Estimates for ideal, clean interfaces

crystal; theory; remark; work of separation per unit area [J m-2]
Pm-3m YbIn(110) on R-3m HgIn(11-20); ML-r²SCAN+rVV10; -; 1.66
TiAlN₂(001) [P4/mmm] [rock salt (100)]/Ba₃GeO(010) [Pnma]; ML-r²SCAN+rVV10; this method failed a lab check: work of separation; 0.82
Ta₂N(112̄1̄) [P3̄1m]/InSe(0001) [P6₃/mmc]; ML-r²SCAN+rVV10; this method failed a lab check: work of separation; 1.56
Na₃As(101̄0) [P6₃/mmc]/ZrSe₂(0001) [P3̄m1]; ML-r²SCAN+rVV10; -; 0.5
Mo₃Si(100) [Pm3̄n]/PtTe₂(0001) [P3̄m1]; ML-r²SCAN+rVV10; -; 2.29
CuAu(001) [P4/mmm]/SnO₂(110) [P4₂/mnm]; ML-r²SCAN+rVV10; this method failed a lab check: work of separation; 1.94
F-43m InP(110) on F-43m CuCl(110); ML-r²SCAN+rVV10; -; 0.6
Bi₃Se₄(0001) [R3̄m]/ScS(100) [Fm3̄m]; ML-r²SCAN+rVV10; -; 0.94
Ti₄O₅(100) [I4/m]/Ru₅Si₃(100) [Pbam]; ML-r²SCAN+rVV10; -; 3.67
LaZn(110) [Pm3̄m]/PtTe₂(0001) [P3̄m1]; ML-r²SCAN+rVV10; -; 1.4
Mo₂B(001) [I4/mcm]/Cu₂ZnSnSe₄(100) [I4̄]; ML-r²SCAN+rVV10; this method failed a lab check: work of separation; 2.95
Zr₃Al₃C₅(0001) [P6₃/mmc]/MoP(0001) [P6̄m2]; ML-r²SCAN+rVV10; -; 5.26
CsO(010) [Immm]/ZrS₃(001) [P2₁/m]; ML-r²SCAN+rVV10; -; 0.43
YMg(110) [Pm3̄m]/Pm(0001) [P6₃/mmc]; ML-r²SCAN+rVV10; -; 1.86
SrGa₄(112) [I4/mmm]/FeRh(110) [Pm3̄m]; ML-r²SCAN+rVV10; -; 2.43
Pna21 MgSiN2(010) on I4/mcm Ba3SiO5(001); ML-r²SCAN+rVV10; -; 1.49